Estimates from a network trained on simulations (not simulated directly).

Within ML-DFT-r2SCAN, Ba17Ce2CuAs2RhO18 (R-3m, No. 166) (temperature: 300 K) is found to have a median lifetime of heat-carrying phonons of 6 ps.